Machine-learning estimates, not calculations

With ML-r2SCAN+rVV10, we obtain for the PdGa (110)/SrTiO3 (110) interface (remark: this method failed a lab check: work of separation) an interface separation energy of 1.27 J/m^2.